Approximate values from a learned model for materials that may not exist (not first-principles results).

| formula | symmetry | system | method | ΔE_f [eV] |
|---|---|---|---|---|
| Ga1 Ir1 Ti1 Zn1 | F-43m, cubic | V_{Ti} (q = 0), Ti-rich | ML-r2SCAN | 0.8 |
| Bi2 Ca1 O6 Si1 | P2_1/c, monoclinic | V_{Bi} (q = 0), Bi-rich | ML-r2SCAN | 5.4 |
| scandium disilicide | Cmcm, orthorhombic | V_{Si} (q = 0), Si-rich | ML-r2SCAN | 0.9 |
| M-fergusonite terbium niobate | - | V_{O} (q = 0), O-rich | ML-LDA | 6.1 |
| Cu2 Pd1 Zn6 | P2_1/c, monoclinic | V_{Zn} (q = 0), Zn-rich | ML-r2SCAN+rVV10 | 0.7 |
| As3 Nb1 O8 | Cm, monoclinic | V_{As} (q = 0), As-rich | ML-r2SCAN+U | 4.8 |
| indium phosphate | Imma, orthorhombic | V_{P} (q = 0), P-rich | ML-r2SCAN | 12.9 |
| Al1 Ca1 Cu1 | C2/m, monoclinic | V_{Al} (q = 0), Al-rich | ML-r2SCAN+rVV10 | 1.6 |